Surrogate-model predictions

Q: What does estimated r2SCAN+rVV10 give for tetragonal Ni$_3$P(110) on a rhombohedral Sb$_2$Te$_3$(0001) substrate (remark: this method failed a lab check: work of separation)?
A: The work of separation is 0.97 J/m².